Machine-learning estimates, not calculations

TiAlN2(001) [P4/mmm] [rock salt (100)] on top of ScSe(100) [Fm-3m]
functional: ML-r2SCAN+rVV10
interface separation energy: 0.9 J m⁻²

V5Si3(100) [I4/mcm] on top of HgCdTe2(001) [P-4m2] [zincblende (100)]
functional: ML-r2SCAN+rVV10
remark: this method failed a lab check: work of separation
interface separation energy: 2.5 J m⁻²

R3m NiS(02-21) on F-43m InSb(110)
functional: ML-r2SCAN+rVV10
remark: this method failed a lab check: work of separation
interface separation energy: 0.8 J m⁻²

Pnma PtSi(101) on P6222 NbSi2(0001)
functional: ML-r2SCAN+rVV10
interface separation energy: 3.4 J m⁻²

Zr5Si3(0001) [P63/mcm] on top of VH2(111) [Fm-3m]
functional: ML-r2SCAN+rVV10
interface separation energy: 2.6 J m⁻²

Zr5Te6(11-20) [P-3m1] on top of CdS(110) [F-43m]
functional: ML-r2SCAN+rVV10
remark: this method failed a lab check: work of separation
interface separation energy: 1 J m⁻²

Mg(10-11) [P63/mmc] on top of SnSe(111) [Cmcm]
functional: ML-r2SCAN+rVV10
remark: this method failed a lab check: work of separation
interface separation energy: 1.3 J m⁻²

Ni(111) deposited on LaGaO3(010)
functional: ML-r2SCAN+rVV10
remark: this method failed a lab check: a work of adhesion's change between two substrates
work of interfacial separation per unit area: 2.2 J m⁻²